C10H10HgI2N4 (P-1)
functional: ML-r2SCAN+rVV10
valence-band hole effective mass: 3.1 m₀

trigonal Ge₂As₂Te₅ (0001) on trigonal SrMg₂Bi₂ (0001)
functional: ML-r2SCAN+rVV10 with HSE06 band edges
valence band discontinuity ΔEv (positive if higher in the film): -0.9 eV